Calculated results with some random noise added

Within approximate HSE06, the Ga-Ti pair (Ga_{Zr}–Ti_{Zr}) in m-zirconia is found to have an E(0/-) - E_VBM of 0.99 eV.
Within approximate HSE06, B on Ga's site next to Be on Ga's site in wurtzite GaN (P63mc) is found to have an E(0/-) - E_VBM of 1.05 eV.
Within approximate HSE06, the Al-Ta pair (Al_{Hf}–Ta_{Hf}) in monoclinic hafnium oxide is found to have an E(-/2-) - E_VBM of 5.34 eV.
Within approximate HSE06, N at the O position (N_{O}) in MgO (magnesium oxide) is found to have an E(+/0) - E_VBM of 0.99 eV.